Machine-learning estimates, not calculations

formula  case  theory  association energy for Mg_Si(+1) + Si_C(+1) + 3 h⁺ → Mg_Si–Si_C(+5) [eV]
4H-SiC  Mg_Si-Si_C complex  ML-predicted HSE06  3.01